TiS<sub>2</sub>/MoS<sub>2</sub> monolayer contact; ML-r2SCAN+rVV10; unrelaxed work of separation 0.3 J/m²
Mg<sub>11</sub>Al<sub>6</sub>Ti<sub>6</sub>O<sub>32</sub> in R-3m, rhombohedral; ML-r²SCAN; mean electron effective mass 5 electron masses
amorphous Si81La8Mg6Ti5 oxide; ML-r²SCAN (remark: a learned potential made the glass); formation energy -3.0 eV/atom
cadmoindite (cadmium indium sulfide), indium-on-cadmium antisite defect, in the growth that favours it most; ML-r2SCAN+rVV10 with HSE06 band edges (remark: further charges may be stable); formation energy with Fermi level in mid gap -0.9 eV